Output of a DFT surrogate for real and hypothetical materials:

Ag7InSc2Sn9 (space group P-42m, tetragonal)
functional: ML-r²SCAN
product of resistivity and electron mean free path along the least favourable axis: 29.5 ×10⁻¹⁶ Ω m²

Ga12Pd9Ti3Y6Zn (space group P-4m2, tetragonal)
functional: ML-r²SCAN
product of resistivity and electron mean free path along the least favourable axis: 62 ×10⁻¹⁶ Ω m²

B4Ru3Ta (space group Cmcm, orthorhombic)
functional: ML-r²SCAN
product of resistivity and electron mean free path along the least favourable axis: 60 ×10⁻¹⁶ Ω m²

C3CuIr4Y2 (space group P-4m2, tetragonal)
functional: ML-r²SCAN
product of resistivity and electron mean free path along the least favourable axis: 39.5 ×10⁻¹⁶ Ω m²

In5Ga4 (space group P63/mcm)
functional: ML-r²SCAN
product of resistivity and electron mean free path along the least favourable axis: 12.0 ×10⁻¹⁶ Ω m²

Pt3Sc2Zn (space group P4/mmm, tetragonal)
functional: ML-r²SCAN
product of resistivity and electron mean free path along the least favourable axis: 17.7 ×10⁻¹⁶ Ω m²

Ge5Hf3TaTi6 (space group P4_2/m, tetragonal)
functional: ML-r²SCAN
product of resistivity and electron mean free path along the least favourable axis: 28.6 ×10⁻¹⁶ Ω m²

As3Pd5 (space group C2, monoclinic)
functional: ML-r2SCAN+rVV10
product of resistivity and electron mean free path along the least favourable axis: 25.0 ×10⁻¹⁶ Ω m²